Machine-learning estimates, not calculations

Nb diffusing interstitially in CSi (#186) (4H, doubly positive) was studied in ML-predicted HSE06, where its migration barrier equals 2.76 eV.
P on In's site next to interstitial Cu in zinc-blende InP (F-43m) was studied in estimated HSE06, where its binding energy (neutral pair from neutral constituents, positive = bound) equals 0.72 eV.
Within ML-HSE06, the O vacancy neighboring Re at the Ga position ($\mathrm{V_{O}}$–$\mathrm{Re_{Ga}}$) in β-Ga$_{2}$O$_{3}$ (remark: shallow levels aren't counted) is found to have an E(2+/+) - E$_{VBM}$ of 2.42 eV.
Ni at the Ti position neighboring F at the O position ($\mathrm{Ni_{Ti}}$–$\mathrm{F_{O}}$) in antiferrodistortive O$_{3}$SrTi was studied in ML-estimated HSE06, where its binding energy ($\mathrm{F_{O}}^{+}$ + $\mathrm{Ni_{Ti}}^{2-}$ -> ($\mathrm{F_{O}}$–$\mathrm{Ni_{Ti}}$)$^{-}$, positive = bound) equals 0.22 eV.
Lu at the Zr position neighboring Lu at the Zr position ($\mathrm{Lu_{Zr}}$–$\mathrm{Lu_{Zr}}$) in HfO$_{4}$Zr (#7) (long-range-ordered alloy) was studied in surrogate HSE06, where its binding energy (neutral pair from neutral constituents, positive = bound) equals 0.82 eV.
Within ML-estimated HSE06, C on O's site next to interstitial vanadium (V, which isn't a vacancy) in monoclinic ZrO2 (P21/c) is found to have a binding energy ($\mathrm{C_{O}}^{6+}$ + $\mathrm{vanadium_{i}}^{2+}$ -> ($\mathrm{C_{O}}$–$\mathrm{vanadium_{i}}$)$^{8+}$, positive = bound) of -1.47 eV.
Within ML-HSE06, substitutional Pd neighboring substitutional Pd ($\mathrm{Pd_{Si}}$–$\mathrm{Pd_{Si}}$) in Si is found to have a binding energy ($\mathrm{Pd_{Si}}^{-}$ + $\mathrm{Pd_{Si}}^{0}$ -> ($\mathrm{Pd_{Si}}$–$\mathrm{Pd_{Si}}$)$^{-}$, positive = bound) of 1.25 eV.
Within estimated r²SCAN, Br diffusing interstitially in MgO (triply positive) is found to have a migration barrier of 1.44 eV.